Approximate values from a learned model:

ML-GGA-PBEsol run on Hf3Ni8Rh5 (Pm-3m) finished: bulk modulus K = 224 GPa
ML-HSE run on KSbH2Cl8 (P-1), interstitial Sb (remark: further charges may be stable) finished: ε(+/0) − Ev = 2.15 eV
ML-r²SCAN run on Ba3Sr6V4IrO22 (010) surface (P21/c) finished: E_vac − E_VBM = 5.04 eV
ML-r2SCAN+rVV10 run on Y4SnP2S (Imma) finished: unscreened plasma frequency = 2.52 eV
ML-r2SCAN+rVV10 run on NiP3 (Cmcm) finished: shear modulus = 74 GPa
ML-HSE run on ordered Ba1.5Ca0.5PBr (Cm) finished: estimated band gap Eg = 1.99 eV
ML-r2SCAN+rVV10 run on Ba3SnTe (Pnma), paired Sn-on-Te and Te-on-Sn antisites, charge: 0 finished: E_f (close antisite pair) = 0.69 eV
ML-r2SCAN+rVV10 run on amorphous Ge52Sb28Se20 (remark: a learned potential made the glass) finished: dens. = 5.41 g/cm³
ML-r2SCAN+rVV10 run on GaN(11−20) (wurtzite type)–Cu3Au(111) interface (remark: this method failed a lab check) finished: separation work = 1.68 J m-2
ML-HSE run on BaTiO3 (100) surface (Pm-3m), from the bulk band edges finished: E_vac − E_VBM = 5.92 eV
ML-r²SCAN run on Na2NiO2 (Immm), neutral O vacancy, O-rich chemical potentials finished: energy of formation = 4.22 eV
ML-r²SCAN run on Y6Mg23S (I4/mcm) finished: bulk modulus K = 43.4 GPa